Machine-learning estimates for known or invented materials.

| compound | symmetry | system | theory | remark | result |
|---|---|---|---|---|---|
| ScRhAu4 | C2/m, no. 12 | - | ML-HSE06 hybrid DFT | - | predicted VBM–CBM gap 0.0 eV |
| rhombohedral InSe(0001) with a hexagonal Ni3N(10-11) overlayer | - | - | ML-r2SCAN+rVV10 with HSE06 band edges | this method failed a lab check | ΦBn 0.3 eV |
| ScAsSe3S | P-1, no. 2 | - | ML-r2SCAN+rVV10 | - | compression modulus 24 GPa |
| MnFe2B4 | Immm, no. 71 | - | ML-r2SCAN meta-GGA | without LO-TO splitting | ω_max(Γ) 863 cm⁻¹ |
| Hf3Pb2C2 | R-3m, no. 166 | - | ML-r2SCAN meta-GGA | - | shear elastic modulus 48 GPa |
| Sn2TeBr2 | P21/m, no. 11 | - | ML-G0W0 with spin-orbit coupling | - | predicted VBM–CBM gap 1.6 eV |
| cubic CdSe(111)A/cubic AlP(110) heterostructure | - | - | ML-r2SCAN+rVV10 with HSE06 band edges | - | VBM of the film relative to the substrate 0.2 eV |
| tetragonal MoSi2(110) deposited on cubic Ti2C(100) | - | - | ML-r2SCAN+rVV10 | this method failed a lab check | work of separation W_sep 3.4 J/m^2 |
| Rb2Ca(CO3)2 | Imma | - | ML-r2SCAN+rVV10 | - | shear elastic modulus 23 GPa |
| Cs2ScP | F-43m | - | ML-r2SCAN+rVV10, quasi-harmonic to first order | - | mean linear thermal expansion coefficient at 300 K from r2SCAN 24 ppm/°C |
| K2NaCo(CN)6 | P21/c, no. 14 | - | ML-HSE06 hybrid DFT | - | predicted VBM–CBM gap 6.9 eV |
| CaNb2O6 | P-1, no. 2 | vacancy-mediated oxygen self-diffusion, ion charge: -2, path: the easiest | ML-HSE06 on a learned potential's paths | - | migration barrier Em 0.7 eV |
| NaBaAlTeO6 | P4/nmm | (001) surface | ML-r2SCAN meta-GGA | - | surface energy γ 1.0 J/m^2 |
| face-centered cubic Rh | - | isolated Ir solute atom | ML-r2SCAN meta-GGA | - | ΔH_sol (elemental solute reference) 0.0 eV |
| FeNaScBr6 | P-31c, no. 163 | - | ML-HSE06 hybrid DFT | - | predicted VBM–CBM gap 3.4 eV |
| a-Y0.9Nb0.1O1.6/GaN interface | - | - | ML-r2SCAN with hybrid band edges | a learned potential made the glass; this method failed a lab check | CBO (insulator relative to the semiconductor) 1.4 eV |
| LiMgAlF6 | P321, no. 150 | at 300 K | ML-r2SCAN meta-GGA | - | isotopically pure lattice thermal conductivity 6 W m-1 K-1 |
| largely disordered Ir3Mn/a-ZrO2, with 2 interfacial O atoms per nm² | - | - | ML-r2SCAN meta-GGA | a learned potential made the glass; this method failed a lab check | effective workfunction Φ_eff 4.9 eV |
| P63mc AlN(10-10) on P63/mmc Al5C3N(0001) | - | - | ML-r2SCAN+rVV10 | this method failed a lab check | work of separation W_sep 1.5 J/m^2 |
| LaMn2Mo2Ru | P-6m2 | - | ML-r2SCAN meta-GGA | - | shear elastic modulus 45 GPa |
| Ba2BiInS5 | Cmc21 | N on S's site | ML-r2SCAN+rVV10 with HSE06 band edges | further charges may be stable | ε(−/0) − Ev 0.5 eV |
| Sc | Fm-3m, no. 225 | isolated Bi solute atom | ML-r2SCAN meta-GGA | - | ΔH_sol (elemental solute reference) -1.7 eV |
| Co9Rh3Pb4 | P321, no. 150 | vacancy-mediated cobalt self-diffusion, path: the easiest | ML-r2SCAN on a learned potential's paths | - | migration barrier Em 1.0 eV |
| Pb(111)/ML MoSSe (Se side down) junction | - | - | ML-r2SCAN+rVV10 | - | rigid work of separation 0.4 J/m^2 |
| amorphous Si0.8La0.2O1.38N0.35 on GaN | - | - | ML-r2SCAN with hybrid band edges | a learned potential made the glass; this method failed a lab check | CBO (insulator relative to the semiconductor) 3.1 eV |
| Ba9Ca3W4O24 | P1, no. 1 | (011)-oriented surface | ML-r2SCAN+U+rVV10 | - | ionisation energy 3.9 eV |
| NdPdZn | P-62m, no. 189 | - | ML-r2SCAN meta-GGA | - | bulk resistivity at room temperature 61 μΩ·cm |
| Mg3In2P2 | P-6m2, no. 187 | - | ML-r2SCAN meta-GGA | - | predicted VBM–CBM gap 0.0 eV |
| Sr4BiSb5As4 | Immm, no. 71 | - | ML-r2SCAN+rVV10 | - | E_form -0.7 eV/atom |
| KNaMg2P2 | P4mm, no. 99 | vacancy-mediated potassium self-diffusion, ion charge: 3, path: the easiest | ML-r2SCAN on a learned potential's paths | - | migration barrier Em 0.6 eV |
| rhombohedral Bi(0001) deposited on tetragonal Cu2ZnGeSe4(001) | - | - | ML-r2SCAN+rVV10 | this method failed a lab check | work of separation W_sep 0.5 J/m^2 |
| Zr5WC6 | C2/m, no. 12 | (10-1)-oriented surface | ML-r2SCAN meta-GGA | - | surface energy γ 1.6 J/m^2 |